Properties predicted by machine learning for known or invented materials.

With ML-r2SCAN shifted to the HSE06 gap, we obtain for Sc$_{2}$Y$_{2}$Sm$_{2}$O$_{9}$ (space group Cm) a refractive-index anisotropy at 589 nm of 0.034.